SrGeSi2O6 (space group Cmcm) by ML-HSE06 hybrid DFT -> birefringence 0.054
Mg2VO7N (space group P-1) by ML-HSE06 hybrid DFT -> birefringence 0.080
Ti6Cs2O13 (space group C2/m) by ML-HSE06 hybrid DFT -> birefringence 0.207
Sr3SbN (space group P63/mmc) by ML-HSE06 hybrid DFT -> birefringence 0.132
NH4VO3 (space group Pbcm) by ML-HSE06 hybrid DFT -> birefringence 0.098
MgNbMo2WSe5O7 (space group C2/c) by ML-HSE06 hybrid DFT -> birefringence 0.798
InCrWO6 (space group Pna21) by ML-r2SCAN+U and HSE06 -> birefringence 0.109
Zn4Er8Ba5O21 (space group I4/m) by ML-r2SCAN meta-GGA -> birefringence 0.020